| Crystal | Space group | Functional | Effective mass of a hole (m*h) [mₑ] |
|---|---|---|---|
| orthorhombic Ba₃NaP₁₅CN₄ | Pnma | ML-r²SCAN+rVV10 | 1.85 |
| monoclinic Ti₂O₂(NbO₄) | C2/m | ML-r²SCAN+U | 3.7 |
| rhombohedral BaSr₂Mg₉Ge₃Sb₁₂ | R-3m | ML-r2SCAN | 0.49 |
| triclinic C₂₀H₂₅NO₅ | P1 | ML-r²SCAN+rVV10 | 13.5 |
| monoclinic C₁₀H₂₄LaN₃ | C2/c | ML-r²SCAN+rVV10 | 6.9 |
| monoclinic YScO₃ | C2/m | ML-r2SCAN | 2.82 |
| triclinic Na₆Ca₉Y₁₂Te₂O₂₈ | P-1 | ML-r²SCAN+rVV10 | 1.55 |
| orthorhombic Ba₂YGaTe₅ | Cmc2₁ | ML-r²SCAN+rVV10 | 0.73 |